Approximate values from a learned model for known or invented materials:

BaCr2O4 [Pmmn] was studied in ML-HSE06 hybrid DFT, where its optical reflectivity at photon energies below E_g equals 0.114.
Within ML-r²SCAN+U, Sr₇Cu₈NiO₁₆ [Cm] is found to have a predicted volume deformation potential of the minimum direct band gap of -0.15 eV.
LaSi₃Au [I4mm] was studied in ML-r2SCAN meta-GGA, where its reflectance at 550 nm equals 57.7 %.
Within ML-r²SCAN+SOC, SnMg₇Te₈ [R3m] is found to have a spin splitting ΔE_VB of 2.37 meV.